the NaTaO3/LaAlxSc1−xO3 (x = 0.5) heterojunction on a (001) Ba0.5Pb0.5TiO3 substrate was studied in an ML model of a dielectric-dependent hybrid+SOC (remark: this method failed a lab check), where its valence-band edge of the first layer above that of the second layer equals -0.09 eV. the KxAg1−xTaO3 (x = 0.5)/LaScO3 heterojunction on a (001) KTaO3 substrate was studied in an ML model of a dielectric-dependent hybrid+SOC (remark: this method failed a lab check), where its valence-band edge of the first layer above that of the second layer equals 0.17 eV.